# A fitted model's guesses for possibly hypothetical materials (not simulated directly)

- Nd2O3(0001) [P-3m1]/Mg2PN3(100) [Cmc21]: ML-r2SCAN+rVV10 shortest interfacial contact distance 2.00 angstrom
- BaTe2(112) [I4/mcm]/AlSb(110) [F-43m]: ML-r2SCAN+rVV10 shortest interfacial contact distance 2.64 angstrom
- BaNbO3(100) [Pm-3m]/BaSi2O5(100) [Pnma]: ML-r2SCAN+rVV10 shortest interfacial contact distance 2.18 angstrom
- Fm-3m Co2FeAl(111) on I222 Ag2BaSnS4(001): ML-r2SCAN+rVV10 shortest interfacial contact distance 2.17 angstrom
- ZrO2(110) [Fm-3m]/CdSnP2(101) [I-42d]: ML-r2SCAN+rVV10 shortest interfacial contact distance 2.06 angstrom
- R-3m Ca2AsI(0001) on P-6m2 WC(11-20), fit 3: ML-r2SCAN+rVV10 shortest interfacial contact distance 2.80 angstrom
- Zr5Al3C(0001) [P63/mcm]/Li3As(10-10) [P63/mmc], lattice match 3: ML-r2SCAN+rVV10 shortest interfacial contact distance 2.53 angstrom
- V3Sn(100) [Pm-3n]/Ga2O3(0001) [R-3c]: ML-r2SCAN+rVV10 shortest interfacial contact distance 2.00 angstrom
- PtSe2(0001) [P-3m1]/BaMg2Sb2(0001) [P-3m1]: ML-r2SCAN+rVV10 shortest interfacial contact distance 2.74 angstrom
- GaSb(111)A [F-43m]/CaZn2P2(0001) [P-3m1]: ML-r2SCAN+rVV10 shortest interfacial contact distance 2.50 angstrom
- ThSe2(001) [Pnma]/Ca5P3O12F(11-20) [P63/m]: ML-r2SCAN+rVV10 shortest interfacial contact distance 2.25 angstrom
- Ti5Si3(10-10) [P63/mcm]/W2C(010) [Pbcn]: ML-r2SCAN+rVV10 shortest interfacial contact distance 2.06 angstrom
- Co2MnSi(111) [Fm-3m]/HgCdO2(11-1) [C2/m]: ML-r2SCAN+rVV10 shortest interfacial contact distance 1.79 angstrom
- RbF(100) [Fm-3m]/W(110) [Im-3m]: ML-r2SCAN+rVV10 shortest interfacial contact distance 2.07 angstrom
- ThNi2(10-10) [P6/mmm]/BeSe(110) [F-43m]: ML-r2SCAN+rVV10 shortest interfacial contact distance 2.17 angstrom
- In2O3(100) [Ia-3]/MgB7(010) [Imma]: ML-r2SCAN+rVV10 shortest interfacial contact distance 1.47 angstrom